Estimated by a model fitted to DFT

Formula & Functional & Remark & W$_{sep}$ [J m⁻²] \\
\hline
K$_2$S(111)/MgAl$_2$Se$_4$(0001) junction & ML-predicted r2SCAN+rVV10 & - & 0.2 \\
film of Be(0001) on TiO$_2$(101) (rutile type) & ML-predicted r2SCAN+rVV10 & this method failed a lab check: a work of adhesion's change between two substrates & 1.7 \\
Cu$_3$Al(100)/TiTc(110) junction & ML-predicted r2SCAN+rVV10 & - & 3.9 \\
Pnma YScO3(001) on Pnma SrZrO3(001) & ML-predicted r2SCAN+rVV10 & - & 3.3 \\
Pm-3n Nb3Te(110) on F-43m AlSb(110) & ML-predicted r2SCAN+rVV10 & this method failed a lab check: work of separation & 3 \\
TiTc(100)/Pt$_2$Ge$_3$(100) junction & ML-predicted r2SCAN+rVV10 & - & 4.9 \\
YB$_2$(10$\bar{1}$1)/Pt$_3$Ge(101) junction & ML-predicted r2SCAN+rVV10 & - & 3.4 \\
film of CoAl(110) on rock salt-structured HfC(110) & ML-predicted r2SCAN+rVV10 & this method has passed no lab check, and failed one on pairs that react & 4 \\
TiH$_2$(101)/Mo$_2$GaC(0001) junction & ML-predicted r2SCAN+rVV10 & - & 4.3 \\
MoB(001)/TiAl$_3$(001) junction & ML-predicted r2SCAN+rVV10 & - & 4.3 \\
Mo$_5$Ge$_3$(110)/Ti(10$\bar{1}$0) junction & ML-predicted r2SCAN+rVV10 & - & 4.3 \\
Tc(10$\bar{1}$0)/Nb$_2$Se$_3$(10$\bar{1}$) junction & ML-predicted r2SCAN+rVV10 & - & 1.9 \\
Au(110)/Pt$_3$Te$_4$(0001) junction & ML-predicted r2SCAN+rVV10 & - & 1.3 \\
Pm-3m YMg(110) on Fm-3m CaTe(100) & ML-predicted r2SCAN+rVV10 & this method failed a lab check: work of separation & 0.8 \\
C2/m Hf2Te(001) on P63/mmc MnAs(10-10) & ML-predicted r2SCAN+rVV10 & - & 1.1 \\
TiSi(110)/TaP(001) junction & ML-predicted r2SCAN+rVV10 & - & 3.8 \\